Rough figures, taken from calculations and perturbed at random

approximate HSE06 predicts that the +1 state of Co_int in BAs (space group F-43m) (zinc-blende, unpaired electrons: 2) has an energy barrier for diffusion (excluding formation) (in all three dimensions) of 2.07 eV. approximate HSE06 gives mobile interstitial C in the -2 charge state in bixbyite Sc2O3 a migration barrier (in all three dimensions) of 2.26 eV.